Machine-learning estimates, not calculations

[surrogate r²SCAN+rVV10] hexagonal Nb4AlC3 (0001) on cubic FeNi3 (111): work of separation = 4.9 J/m²
[surrogate r²SCAN+rVV10] γ′-Cu3Al (021) on orthorhombic Y3Ge4 (001): work of separation = 2.2 J/m²
[surrogate r²SCAN+rVV10] Fm-3m BaO(100) on P-3m1 AgScSe2(10-14): work of separation = 0.9 J/m²
[surrogate r²SCAN+rVV10] cubic Ir (110) on bcc V (100): work of separation = 6.3 J/m²
[surrogate r²SCAN+rVV10] hexagonal Ti (0001) on trigonal GaPO4 (0001) (remark: this method failed a lab check: work of separation): work of separation = 3.3 J/m²
[surrogate r²SCAN+rVV10] Zr (0001) bonded to PtCoO2 (01−12) (remark: this method has passed no lab check, and failed one on pairs that react): work of separation = 4.4 J/m²
[surrogate r²SCAN+rVV10] hexagonal Cr2AlC (0001) on hexagonal Be (10-10): work of separation = 4.9 J/m²
[surrogate r²SCAN+rVV10] monoclinic MoO2 (010) on rhombohedral ZnSnF6 (11-20) (remark: this method failed a lab check: work of separation): work of separation = 1.1 J/m²
[surrogate r²SCAN+rVV10] Zr (0001) bonded to ScPO4 (100) (remark: this method failed a lab check: a work of adhesion's change between two substrates): work of separation = 1.4 J/m²
[surrogate r²SCAN+rVV10] rhombohedral GeSb2Te4 (0001) on cubic CeO2 (110): work of separation = 0.4 J/m²
[surrogate r²SCAN+rVV10] orthorhombic BaTiO3 (010) on trirutile Bi2MgO6 (100): work of separation = 1.6 J/m²
[surrogate r²SCAN+rVV10] Li(110) on ZrSiO4(100) (zircon structure) (remark: this method failed a lab check: a work of adhesion's change between two substrates): work of separation = 1.2 J/m²